Estimated by a model fitted to DFT

Formula; Space group; System; Theory; Migration barrier [eV]
aluminum nitride AlN; P6₃mc, No. 186; interstitial Sb (Sbᵢ) diffusion, wurtzite, 1+ charge state; ML-estimated r2SCAN; 1.6